Properties predicted by machine learning for possibly hypothetical materials:

Calculations on MgNi4TeS3O19 (Cc) with ML-r2SCAN+U and HSE06 yield a strongest infrared line's intensity of 2249 km/mol.